According to ML-rev-vdW-DF2, tetragonal Sr₃La₂YNi₂P₆Rh₄ [P4̄m2] has a predicted electronic band gap of 0.00 eV.
At the ML-r2SCAN level, Ca3V6O6N8 [P-3] shows a static dielectric constant ε_0 of 35.2.
At the ML-r2SCAN level, trigonal MgAg₂ZnIn [P3m1] shows a modulus of rigidity (G) of 27.4 GPa.
At the ML-r2SCAN level, non-crystalline Bi₄₀As₂₁Te₃₉ (at.%) (remark: a learned potential made the glass) shows a DC dielectric constant of 36.2.
At the ML-r2SCAN level, rhombohedral CaAs₂O₆ [R3] shows a high-frequency dielectric constant ε_∞ (r2SCAN) of 3.46.
At the ML-HSE06 + spin-orbit coupling level, the GaP–Al₀.₃₁₂₅Ga₀.₆₈₇₅As heterointerface, (001) orientation, at the in-plane lattice constant of GaAs (remark: this method failed a lab check) shows a valence band discontinuity ΔE_v (positive if higher in the first layer) of -0.10 eV.
According to ML-r2SCAN, Rb2PtH6 [Fm-3m] (temperature: 300) has a directionally averaged lattice thermal conductivity κ_l at 300 K for a monoisotopic composition (Peierls–Boltzmann equation, r2SCAN) of 2.96 W/mK.
According to ML-r2SCAN+U, NiMoO4 [F-43m] (remark: without LO-TO splitting) has a maximum zone-center phonon frequency (no LO-TO splitting) of 1017 1/cm.